Surrogate-model predictions for possibly hypothetical materials:

We ran ML-r²SCAN on Hf2Nb2Ni3Zn7 (Pmmn) and found that its unscreened plasma frequency is 2.67 eV. When Hf3Ga7Co2Ni5Ge4 (P-62m) is calculated with ML-r²SCAN, the unscreened plasma frequency is 2.92 eV. We ran ML-r²SCAN on Au5Sb3Y (Cmcm) and found that its unscreened plasma frequency is 3.43 eV. When In2Sn4Sr3 (P2/m) is calculated with ML-r²SCAN, the unscreened plasma frequency is 2.31 eV. We ran ML-r²SCAN on AgAl5Ga6 (C2/m) and found that its unscreened plasma frequency is 9.02 eV. We ran ML-r²SCAN on La2CuAgAs4Rh2 (R3m) and found that its unscreened plasma frequency is 3.49 eV. When CuPt5Ti6 (C2/m) is calculated with ML-r²SCAN, the unscreened plasma frequency is 3.64 eV. When GeO (Pm-3m) is calculated with ML-r²SCAN, the unscreened plasma frequency is 5.31 eV.